Estimates, from a fitted model

# ML-estimated fundamental gap [eV]; ML-estimated atomic volume [Å³]; ML-estimated bulk modulus [GPa]
Ba5In4O4S7 = 2.81 23.9 54
CeScVAg$_3$S$_7$ = 1.09 20.5 62
FeAl$_{0.3}$Ga$_{0.7}$S$_3$ = 1.28 19.34 53
CoH7C3ClO = 4.05 10.08 15.9
Tl$_2$CdGe$_{0.99}$Si$_{0.01}$Te$_4$ = 0.74 31.2 21.8
TlLiSe$_2$ = 1.41 26.1 31.8
Pb1.95Sn1.05O4 = 2.70 16.18 62
BaSnHgSe4 = 2.21 31.1 27.1